- amorphous Ge23Si24Se31Te22: ML-HSE06 (remark: a learned potential made the glass) estimated gap without tail states 1.83 eV
- hexagonal NiAs(10-10) grown on monoclinic Co$_{2}$Al$_{9}$(001): ML-r2SCAN+rVV10 (remark: this method failed a lab check) work of separation 2.32 J/m²